About these data: all values are estimated by a machine-learned model of the named method and are neither calculated nor measured. Some random noise has been added.

The ML-predicted HSE06 functional places the incremental binding energy (separate cluster and interstitial minus the combined complex, all neutral) for one Li atom in an interstitial position added to a cluster of two N substituted next to a vacancy in germanium at 2.37 eV.
Next is the vacancy-dopant cluster Zn2Te2V in elemental silicon, where ML-predicted HSE06 puts the vacancy-dopant cluster binding energy (amount by which the neutral cluster lies below all its isolated neutral parts) at 9.7 eV.
Question: For the P_Ge-Se_Ge complex in diamond-cubic germanium, what is the complex binding energy (neutral pair from neutral constituents, > 0 is attractive) in ML-predicted HSE06? Answer: 0.95 eV.
Our ML-predicted HSE06 estimate of the pairing energy (energy cost of separating the pair) for neutral defects for a Pt atom occupying a Si lattice site neighboring a Zr atom occupying a Si lattice site in zinc-blende SiGe (alloy in an ordered configuration) is about 0.9 eV.
The value we adopt for the ML-predicted HSE06 Eb (energy cost of separating the pair) for neutral pair from neutral constituents of rhenium incorporated on the silicon sublattice next to silver incorporated on the germanium sublattice (ReSi–AgGe) in zinc-blende Si0.5Ge0.5 (an ordered alloy) is 1.0 eV.
As for the Au_i defect added to a single P3V defect in diamond cubic Si (Fd-3m) (remark: all defects neutral), the binding energy of the added interstitial with ML-predicted HSE06 comes out at 4.61 eV.
The binding energy of the added interstitial that ML-predicted HSE06 assigns to an interstitial C atom bound to the vacancy-centred AlV cluster in α-Ge (remark: all defects neutral) is 4.5 eV.
The ML-predicted HSE06 prediction for the pairing energy (neutral defects, > 0 is attractive) of the Nb_Si–Sn_Ge complex in zincblende SiGe (an ordered alloy) is 0.2 eV.
For a vacant site bordered by two C in substitutional positions in diamond cubic Si (Fd-3m) after capturing interstitial Ni, ML-predicted HSE06 gives the trapping energy (energy released when the neutral cluster binds one more neutral interstitial) as about 2.83 eV.
For the binding energy for neutral defects (energy cost of separating the pair) of Ba on Si's site next to Ni on Si's site in diamond cubic Si (Fd-3m), ML-predicted HSE06 yields 1.68 eV.
ML-predicted HSE06 | B on the Si site adjacent to a Co interstitial defect in zinc blende Si₀.₅Ge₀.₅ (F-43m, cubic, atomically ordered alloy) | binding energy (neutral defects, positive means attraction) | 1.4 eV
Within ML-predicted HSE06, the binding energy (positive if they attract) (between neutral defects) for boron in an interstitial position neighboring a substitutional barium dopant in Ge comes to 2.7 eV.
